Machine-learning estimates:

According to ML-HSE06 hybrid DFT, LiCo<sub>11</sub>O<sub>12</sub> (#15) has a predicted band gap of 2.61 eV.
At the ML-r2SCAN meta-GGA level, the (11-23) surface of Zr2TaAl3 (R-3m) shows a work function of 4.00 eV.
According to ML-r2SCAN meta-GGA, Ca<sub>6</sub>Co<sub>6</sub>Ge<sub>3</sub>As<sub>9</sub>Ir<sub>14</sub> (#115) has a predicted band gap of 0.00 eV.
According to ML-r2SCAN meta-GGA, CsKRbGa<sub>3</sub>H<sub>10</sub> (#146) has an electronic permittivity of 2.74.
At the ML-r2SCAN+rVV10 with HSE06 band edges level, Tl (0001)/MgF<sub>2</sub> (110) (rutile structure) shows an electron barrier of 2.09 eV.
According to ML-r2SCAN+D4, WRhS8 (P1) has a predicted band gap of 0.20 eV.
According to ML-r2SCAN+rVV10, the NbAl<sub>2</sub>(01-18) surface (#160) has a surface energy of 1.82 J/m².
At the ML-r2SCAN+rVV10 level, amorphous Zn68In22Sn10 oxide (remark: a learned potential made the glass) shows a density of 6.10 g/cm³.
At the ML-r2SCAN meta-GGA level, Ni<sub>3</sub>Cd<sub>2</sub> (#83) shows a phonon-limited resistivity at 300 K of 10.1 μΩ cm.
At the ML model of a dielectric-dependent hybrid + SOC level, LaAl0.75Sc0.25O3/CaSnO3 on NaTa0.25Nb0.75O3(001) (remark: this method failed a lab check) shows a hole barrier from the first layer into the second of 0.77 eV.
According to ML-r2SCAN+rVV10, Ag (111)/single-layer Sb<sub>2</sub>Te<sub>3</sub> has a unrelaxed work of separation of 0.83 J/m².
At the ML model of the study of adsorption in HSE06+D4 (starting from r2SCAN's structures) level, the ZrPdCu(001) surface (#129) shows an adsorption energy of O by HSE06+D4 of -1.45 eV.
At the ML-r2SCAN+rVV10 with HSE06 band edges level, the BaMoO<sub>3</sub> (110) (Pm-3m)/Mg<sub>4</sub>Nb<sub>2</sub>O<sub>9</sub> (0001) (P-3c1) contact (remark: this method failed a lab check) shows an electron barrier of 1.29 eV.
According to ML-HSE06 hybrid DFT, SrCa2TiAs2Se2O16 (I-4) has an electronic permittivity of 3.15.
According to ML-r2SCAN with HSE06 band edges, the H<sub>i</sub> defect in Sr<sub>2</sub>CrTaO<sub>6</sub> (#225) (at the defect's most favorable μ limit) (remark: further charges may be stable) has a formation energy with Fermi level in mid gap of 1.40 eV.
According to ML-r2SCAN meta-GGA, TmCuMo<sub>2</sub>O<sub>8</sub> (#82) has an electron effective mass of 1.83 electron masses.